Within ML-r²SCAN+rVV10, K2NaCr12Si3S24 (R3) is found to have an αV/3 at 300 K of 11 ×10⁻⁶ K⁻¹.

rhombohedral Pb₂Mn₃O₈ (#166) was studied in ML-DFT-r2SCAN, where its αV/3 at 300 K equals 7 ×10⁻⁶ K⁻¹.

tetragonal Ti₆InGa₂ (#136) was studied in ML-DFT-r2SCAN, where its αV/3 at 300 K equals 10 ×10⁻⁶ K⁻¹.

Within ML-DFT-r2SCAN, tetragonal Sr₁₃Tl₃Sn₉Bi₂Au₆ (#99) is found to have an αV/3 at 300 K of 17 ×10⁻⁶ K⁻¹.

Within ML-DFT-r2SCAN, tetragonal Hf₃ZnCN₆ (#122) is found to have an αV/3 at 300 K of 4 ×10⁻⁶ K⁻¹.

trigonal Ca₄Ta₂O₉ (#165) was studied in ML-r²SCAN, quasi-harmonic to first order, where its average linear CTE at 300 K (r2SCAN) equals 8 ×10⁻⁶ K⁻¹.

monoclinic Ba₆Pd₂As (#12) was studied in ML-DFT-r2SCAN, where its αV/3 at 300 K equals 17 ×10⁻⁶ K⁻¹.

SnTe5 (P2/m) was studied in ML-DFT-r2SCAN, where its αV/3 at 300 K equals 19 ×10⁻⁶ K⁻¹.

monoclinic BSbO₄ (#14) was studied in ML-r²SCAN, quasi-harmonic to first order, where its average linear CTE at 300 K (r2SCAN) equals 4 ×10⁻⁶ K⁻¹.

CaSi2S5 (Cmce) was studied in ML-r²SCAN+rVV10, where its αV/3 at 300 K equals 15 ×10⁻⁶ K⁻¹.

orthorhombic Ta₃SiC (#63) was studied in ML-DFT-r2SCAN, where its αV/3 at 300 K equals 6 ×10⁻⁶ K⁻¹.

Within ML-DFT-r2SCAN, tetragonal SrPd₂Zr₂ (#139) is found to have an αV/3 at 300 K of 10 ×10⁻⁶ K⁻¹.

orthorhombic GdTiO₃ (#62) was studied in ML-r²SCAN+U, where its αV/3 at 300 K equals 8 ×10⁻⁶ K⁻¹.

Rb2Mg7SnTe11 (C2/m) was studied in ML-DFT-r2SCAN, where its αV/3 at 300 K equals 19 ×10⁻⁶ K⁻¹.

rhombohedral Ca₂Sn₇O₁₆ (#148) was studied in ML-r²SCAN, quasi-harmonic to first order, where its average linear CTE at 300 K (r2SCAN) equals 6 ×10⁻⁶ K⁻¹.

PbLaBi3Si3O13 (P63) was studied in ML-r²SCAN, quasi-harmonic to first order, where its average linear CTE at 300 K (r2SCAN) equals 8 ×10⁻⁶ K⁻¹.

Within ML-DFT-r2SCAN, tetragonal PtAuAl₂ (#99) is found to have an αV/3 at 300 K of 12 ×10⁻⁶ K⁻¹.

triclinic Mn₅La₅CuNi₄O₂₀ (#1) was studied in ML-r²SCAN, quasi-harmonic to first order, where its average linear CTE at 300 K (r2SCAN) equals 10 ×10⁻⁶ K⁻¹.

Within ML-r²SCAN, quasi-harmonic to first order, orthorhombic TcSc₂Ge (#63) is found to have an average linear CTE at 300 K (r2SCAN) of 10 ×10⁻⁶ K⁻¹.

Within ML-r²SCAN+U, C7H12Li2O11S (P-1) is found to have an αV/3 at 300 K of 20 ×10⁻⁶ K⁻¹.

Within ML-DFT-r2SCAN, LiTiVO4 (Cmcm) is found to have an αV/3 at 300 K of 9 ×10⁻⁶ K⁻¹.

Within ML-r²SCAN, quasi-harmonic to first order, cubic YSb (yttrium antimonide) (#225) is found to have an average linear CTE at 300 K (r2SCAN) of 10 ×10⁻⁶ K⁻¹.

monoclinic MgIn₃Si₈ (#12) was studied in ML-DFT-r2SCAN, where its αV/3 at 300 K equals 8 ×10⁻⁶ K⁻¹.

monoclinic Ag₄Mo₂Pd₂W₄C₃ (#12) was studied in ML-DFT-r2SCAN, where its αV/3 at 300 K equals 9 ×10⁻⁶ K⁻¹.